Estimates, from a fitted model

Columns: ML-estimated photoelectric work function [eV]; ML-estimated point of fusion [K]; ML-estimated thermal conductivity k [W m⁻¹ K⁻¹]; ML-estimated bulk modulus B [GPa]
C2H5As3N4SCl4 = 5.1 389 1.3 11.0
BiSbTeS2 = 5.3 917 0.68 40.1
La0.32Ca0.68B6 = 2.6 2661 28 169
Ti2.604Pt0.276Ni1.104As0.016 [P63/mmc] = 4.1 1568 3.5 159
MgOs = 3.1 1794 35 152
YO6 = 5.6 636 1.9 27.9